Estimated by a model fitted to DFT

Within ML-r2SCAN+rVV10, Ba4As2O(110) grown on SrMg2Bi2(10-11) is found to have a work of separation W_sep of 0.82 J/m2. Within ML-r2SCAN+rVV10, Ni3B(001) grown on Ta2Si(101) is found to have a work of separation W_sep of 4.93 J/m2. Within ML-r2SCAN+rVV10, MgCu2(111) grown on PtCoO2(01-12) is found to have a work of separation W_sep of 2.64 J/m2. CaNb2O4(010) grown on Ag2SO4(001) was studied in ML-r2SCAN+rVV10, where its work of separation W_sep equals 1.41 J/m2.